Estimates for ideal, clean interfaces

Task: estimate the ML-estimated r2SCAN+rVV10 result for orthorhombic SrBi₂Ta₂O₉(100)/cubic GaP(110).
Answer: work of separation 0.93 J/m²

Task: estimate the ML-estimated r2SCAN+rVV10 result for tetragonal AgGaSe₂(110)/tetragonal MgSiAs₂(110).
Answer: work of separation 1.23 J/m²

Q: What does ML-estimated r2SCAN+rVV10 give for Ibam Ti6Ge5(010) on P4/mmm TlAlF4(001) (remark: this method failed a lab check: work of separation)?
A: The work of separation is 0.35 J/m².

Task: estimate the ML-estimated r2SCAN+rVV10 result for TaN(112̄0) (P6̄m2)/monoclinic TaSb₂(001).
Answer: work of separation 4.2 J/m²

Task: estimate the ML-estimated r2SCAN+rVV10 result for tetragonal CdSiAs₂(110)/cubic Li₂Te(111).
Answer: work of separation 0.31 J/m²

Q: What does ML-estimated r2SCAN+rVV10 give for cubic LaCd(111)/face-centered cubic Rh(100)?
A: The work of separation is 3.77 J/m².

Q: What does ML-estimated r2SCAN+rVV10 give for Pm-3m VIr3(100) on Fddd Sc2S3(001) (remark: this method failed a lab check: work of separation)?
A: The work of separation is 2.03 J/m².

Task: estimate the ML-estimated r2SCAN+rVV10 result for trigonal PtSe₂(0001)/cubic RuAl(111).
Answer: work of separation 2.01 J/m²